Al4Pt15Sn (P4/mmm, tetragonal) by ML-DFT-r2SCAN -> intraband plasma frequency 3.32 eV
TiNiZn (P-62m, hexagonal) by ML-DFT-r2SCAN -> intraband plasma frequency 2.99 eV
Ge3Au4Bi4 (Immm, orthorhombic) by ML-DFT-r2SCAN -> intraband plasma frequency 5.26 eV
Ba4SrIn2 (R-3m, rhombohedral) by ML-DFT-r2SCAN -> intraband plasma frequency 1.36 eV
Sc4W2Ge3C3 (C2/c, monoclinic) by ML-DFT-r2SCAN -> intraband plasma frequency 2.57 eV
CaMg3Hf (Pmm2) by ML-DFT-r2SCAN -> intraband plasma frequency 3.30 eV
CaLaAu4 (Immm, orthorhombic) by ML-DFT-r2SCAN -> intraband plasma frequency 4.60 eV
Mg3TiAlGe2 (I4/mmm) by ML-DFT-r2SCAN -> intraband plasma frequency 3.30 eV